Surrogate-model predictions

* interface between Pt(111) and Ta-terminated Ta2N(10−11): surrogate r2SCAN+rVV10 (remark: this method has passed no lab check, and failed one on pairs that react) work of separation 5.74 J/m²
* monoclinic NbTe2(20-1) grown on hexagonal Mg(10-11): surrogate r2SCAN+rVV10 work of separation 0.98 J/m²
* interface between Rh(111) and Ta2B(101): surrogate r2SCAN+rVV10 (remark: this method has passed no lab check, and failed one on pairs that react) work of separation 5.53 J/m²
* P-6m2 MoP(10-10) on Pnma Co2Si(001): surrogate r2SCAN+rVV10 work of separation 3.11 J/m²